Rough figures, taken from calculations and perturbed at random.

We consider BaSiO3 (001) [P2_12_12_1] on top of Ag2ZnSiO4 (010) [Pc], for which the approximate r2SCAN+rVV10 with HSE06 band edges valence offset (film less substrate) is -0.39 eV.
For the valence offset (film less substrate) for ZnWO4 (010) [P2/c] on top of La2O3 (0001) [P-3m1], the approximate r2SCAN+rVV10 with HSE06 band edges value is about -1.72 eV.
Evaluating the valence offset (film less substrate) for TmOI (001) [P4/nmm] on top of InGaP2 (100) [P-4m2] [zincblende (110)] (remark: 4f levels left out) with approximate r2SCAN+rVV10 with HSE06 band edges gives about -1.22 eV.
For I4/mmm OsAl2(001) on F-43m ZnS(110), we find the approximate r2SCAN+rVV10 with HSE06 band edges valence offset (film less substrate) to be 1.51 eV.
For the valence offset (film less substrate) of GaP (110) [F-43m] on top of Ca3BiN (110) [Pm-3m], approximate r2SCAN+rVV10 with HSE06 band edges yields about -2.46 eV.
The valence offset (film less substrate) that approximate r2SCAN+rVV10 with HSE06 band edges assigns to SrGd2O4 (001) [Pnma] on top of Sr3SiO5 (110) [P4/ncc] (remark: 4f levels left out) is -0.57 eV.
Evaluating the valence offset (film less substrate) for BaSnF6 (10-10) [R-3] on top of Sr3GeO (010) [Pnma] with approximate r2SCAN+rVV10 with HSE06 band edges gives -6.48 eV.
The short answer is that the approximate r2SCAN+rVV10 with HSE06 band edges valence offset (film less substrate) for GeTe (100) [Fm-3m] on top of CaHCl (001) [P4/nmm] is about 2.82 eV.
Going by approximate r2SCAN+rVV10 with HSE06 band edges, the valence offset (film less substrate) for BP (110) [F-43m] on top of CdP2 (100) [Pna2_1] should be 0.05 eV.
Property: valence offset (film less substrate); system: PbZrO3 (001) [Pbam] on top of LaSF (001) [P4/nmm]; approximate r2SCAN+rVV10 with HSE06 band edges value: about -0.6 eV.
Based on approximate r2SCAN+rVV10 with HSE06 band edges, the valence offset (film less substrate) for PbTi3O7 (001) [P2_1/m] on top of ZnSe (111)A [F-43m] is estimated at -0.87 eV.
At the approximate r2SCAN+rVV10 with HSE06 band edges level, the valence offset (film less substrate) for GaN (100) [F-43m] on top of CaS (100) [Fm-3m] is 0.75 eV.
Applied to I-42d CaGeN2(001) on P63mc GaN(11-20), approximate r2SCAN+rVV10 with HSE06 band edges gives the valence offset (film less substrate) as about -0.18 eV.
Checked the approximate r2SCAN+rVV10 with HSE06 band edges valence offset (film less substrate) for ZrO2 (111) [P2_1/c] on top of SrH2 (001) [Pnma] and got -0.64 eV.
For the valence offset (film less substrate) of BiFeO3 (11-20) [R3c] on top of AlSb (110) [F-43m], approximate r2SCAN+rVV10 with HSE06 band edges yields about -1.61 eV.
With approximate r2SCAN+rVV10 with HSE06 band edges, the valence offset (film less substrate) for InGaP2 (100) [P-4m2] [zincblende (110)] on top of BaTiO3 (11-20) [R3m] is about 2.94 eV.
Evaluating the valence offset (film less substrate) for AlF3 (0001) [R-3c] on top of MoTe2 (0001) [P6_3/mmc] with approximate r2SCAN+rVV10 with HSE06 band edges gives -9.31 eV.
Note that the approximate r2SCAN+rVV10 with HSE06 band edges valence offset (film less substrate) for C2/c ZnSiO3(110) on F-43m AlP(110) is -2.0 eV.
